# Machine-learning estimates for real and hypothetical materials (not simulated directly)

Calculations on Ga8Fe3Se2S16 (Imm2) with ML-HSE06 hybrid DFT yield a predicted band gap of 1.15 eV.

With ML-r2SCAN meta-GGA, we obtain for Rh in Ta at 450 K a free energy of segregation to grain boundaries of -0.62 eV.

Calculations on the titanium gallium tin nitride Ti₄GaSnN₂ (P-6m2) with ML-r2SCAN meta-GGA yield a shear modulus of 102 GPa.

Calculations on an Y₅Ge₃/H-terminated diamond(111) stack with ML-r2SCAN meta-GGA yield an interface energy of 0.10 J/m².

With ML-r2SCAN meta-GGA, we obtain for the (010) surface of lanthanum palladium fluoride LaPd₂F₂ (P2₁/m) a surface energy of 0.67 J/m².

With ML-r2SCAN meta-GGA, we obtain for Ca₃MgTa₂Ga₂O₁₂ (P1) (300 K) an isotopically pure lattice thermal conductivity of 4.4 W/(m K).

Calculations on Co₁₅Ge₄C₂ (C2/m) with ML-r2SCAN meta-GGA yield a bulk modulus of 202 GPa.

Calculations on the (001) surface of W8Ru (I4/mmm) with ML-r2SCAN meta-GGA yield a work function of 4.15 eV.